Approximate values: calculated results with some random noise added.

For a system consisting of the Se-for-As or Se-for-P substitution at the heterointerface of In$_{0.5}$Al$_{0.5}$As on (001)-oriented InP (0.72×10¹⁴ per cm²), the approximate r2SCAN meta-GGA energy to transfer the dopant from the InP interior to the interface is 0.01 eV.
Property: migration energy barrier E$_m$ parallel to the (0 0 1) plane; system: interstitial Zn diffusion in bulk 2H-tungsten disulphide (neutral); approximate r2SCAN meta-GGA value: about 1.03 eV.
The short answer is that the approximate HSE06 hybrid DFT complex binding energy (positive means attraction) for neutral defects for Mg$_\text{Hf}$-Lu$_\text{Hf}$ in monoclinic hafnium dioxide (No. 14) (remark: the host may rearrange around Lu_Hf–Mg_Hf(0)) is 0.97 eV.
Approximate HSE06 hybrid DFT puts the (+1/0) thermodynamic transition level above the valence band edge for an O$_\text{F}$ center in fluorite calcium fluoride (remark: the host may rearrange around O_F(+1)) at 2.04 eV.
The approximate HSE06 hybrid DFT functional places the metastable (0/-1) thermodynamic transition level below the conduction band edge for P$_\text{Si}$-As$_\text{Si}$ in α-quartz silicon dioxide (remark: the host may rearrange around As_Si–P_Si(0)) at about 1.27 eV.
The conduction-band offset (WSe$_2$ minus Mo$_{0.25}$W$_{0.75}$Se$_2$) for a WSe$_2$/W$_{0.75}$Mo$_{0.25}$Se$_2$ heterobilayer, according to approximate r2SCAN+rVV10 with HSE06 band edges, is 0.25 eV.
The approximate HSE06 hybrid DFT value of the complex binding energy (positive means attraction) for neutral defects for In on Ga's site next to Mg on Ga's site in β-Ga2O3 (C2/m) is -0.4 eV.
Next is vacancy-assisted diffusion of substitutional Nb on Pt sites in fcc platinum (remark: The lowest form has the vacancy as far from the guest as the definition allows, so they may repel, and be kept together only by the definition), where approximate r2SCAN meta-GGA puts the vacancy formation energy at 0.7 eV.
Next is Ti$_\text{Hf}$-Mg$_\text{Hf}$ in monoclinic hafnium dioxide (No. 14) (remark: Mg_Hf–Ti_Hf(-4) may not be converged), where approximate HSE06 hybrid DFT puts the complex binding energy (positive means attraction) for n-type limit, E$_F$ = E$_c$ at about -0.8 eV.
The energy of segregation per defect that approximate r2SCAN (VASP, on a learned potential's structure, cutoff ev: 450, mesh ang: 32, semicore: True) assigns to a Σ3 (111) twin boundary in molybdenum with nitrogen replacing the host atom at the spacious site is about -2.4 eV.
Our approximate HSE06 with spin–orbit coupling estimate of the conduction-band offset (Al$_{0.5}$Ga$_{0.5}$Sb minus GaSb) for a GaSb/Ga$_{0.5}$Al$_{0.5}$Sb heterostructure, strained to GaSb (001) is about 0.43 eV.
With the approximate r2SCAN+rVV10 functional, the rigid work of separation for 1L MoSSe (Se side down) supported on Y(0001) works out to 1.66 J/m2.
